Estimates from a network trained on simulations for possibly hypothetical materials (not first-principles results).

Au3VS4 (space group P-43m), native Au interstitial by ML-HSE06 (remark: further charges may be stable) → ε(+/0) − Ev 0.82 eV
HgAsO4 (space group C2/m), native O interstitial by ML-r2SCAN+rVV10 with HSE06 band edges (remark: further charges may be stable) → ε(+/0) − Ev 1.21 eV
CsSbS2 (space group P-1), W replacing Sb by ML-r2SCAN+rVV10 with HSE06 band edges (remark: further charges may be stable) → ε(+/0) − Ev 1.36 eV
Zn4OSe3 (space group Pmn21), interstitial O by ML-r2SCAN with HSE06 band edges (remark: further charges may be stable) → ε(+/0) − Ev 0.34 eV